compound & space group & system & theory & vacuum work function [eV] \\
\hline
ZrB8 (01-12) & P-3m1 & - & ML-DFT-r2SCAN & 4.45 \\
SmIr2Sn2 (103) & I4/mmm & - & ML-DFT-r2SCAN & 4.27 \\
Hg4Ge23 & P21/c & (10-2) surface & ML-DFT-r2SCAN & 4.60 \\
Y2V2S3 & C2/m & (201) surface & ML-DFT-r2SCAN & 3.20 \\